Approximate values: calculated results with some random noise added.

As for the interface of AlGaSb (Al fraction 0.9375) with In$_{0.25}$Al$_{0.0625}$Ga$_{0.6875}$As$_{0.1875}$Sb$_{0.8125}$, pseudomorphic on InAs(001), the valence band lineup (Al$_{0.9375}$Ga$_{0.0625}$Sb measured from In$_{0.25}$Al$_{0.0625}$Ga$_{0.6875}$As$_{0.1875}$Sb$_{0.8125}$) with approximate HSE06+SOC comes out at about -0.30 eV.
For O in place of As or P at the interface of In0.5Al0.5As on InP(001) (1.43×10¹⁴ per cm²), the energy of partitioning from InP into In$_{0.5}$Al$_{0.5}$As expected from approximate r2SCAN is -0.64 eV.
According to approximate HSE06, the pair binding energy (positive means attraction) for Fermi energy at the valence band edge for Cu on the Ga site neighboring O on the As site ($\mathrm{Cu_{Ga}}$–$\mathrm{O_{As}}$) in gallium monoarsenide (GaAs) equals 0.52 eV.
The value we adopt for the approximate r2SCAN (0 1 0) in-plane migration barrier (upper bound) of Sb hopping between interstitial positions in ordered ferroelectric hafnium zirconate (q = -1) (remark: In r2SCAN a form with the displaced host atom further from the guest, or the host further rearranged, lies up to 0.4 eV below the lowest compact form) is 1.1 eV.
Our approximate HSE06 estimate of the dopant energy at the interface relative to that in bulk GaAs for bismuth substituted for arsenic at the interface of In$_{0.25}$Ga$_{0.75}$As grown on GaAs(001) (incorporated dose: 1.56x10^14 at/cm2) is about 0.12 eV.
